crystal & symmetry & case & method & remark & result \\
\hline
Cu$_6$Zn$_3$P$_4$Te$_{12}$ & R3, rhombohedral & Te monovacancy ($\mathrm{V_{Te}}$) & ML-DD-RSH-CAM & further charges may be stable & (+1/0) thermodynamic transition level above the valence band edge 0.3 eV \\
amorphous germanium-silicon-arsenic-selenium (29 at.% Ge, 9 at.% Si, 7 at.% As and 55 at.% Se) & - & - & ML-r2SCAN+D3 & a learned potential made the glass & estimated band gap E$_g$ excluding band-tail states 1.7 eV \\
SrZrO$_3$–LaAl$_x$Sc$_{1-x}$O$_3$ (x = 0.5) heterointerface (substrate: NaTa$_{0.25}$Nb$_{0.75}$O$_3$(001)) & - & - & an ML model of a dielectric-dependent hybrid + spin-orbit coupling & this method failed a lab check & CBM of LaAl$_{0.5}$Sc$_{0.5}$O$_3$ relative to SrZrO$_3$ 1.0 eV \\
amorphous Mo65Ge35 oxide & - & - & ML-r2SCAN+rVV10 & a learned potential made the glass & dens. 4.3 g cm⁻³ \\